A fitted model's guesses for possibly hypothetical materials

compound	functional	electron injection barrier [eV]
Be(0001) on In2O3(0001) (corundum structure)	ML-r²SCAN+rVV10 with HSE06 band edges	-0.33